ML estimates for possibly hypothetical materials:

GeO5Y2 (#62)
functional: ML-r²SCAN
static εr: 12.7

YZn contact on SiGe(110)
functional: ML-r2SCAN with HSE06 band edges
remark: this method failed a lab check
n-type Schottky barrier height: 0.56 eV